These calculated values have been blurred a little, so none is exact

approximate HSE06 run on rhombohedral LaAlO3, N substituting for O in the first coordination shell of N at a site normally held by O finished: ε(+4/+3) measured down from the conduction band edge = 4.08 eV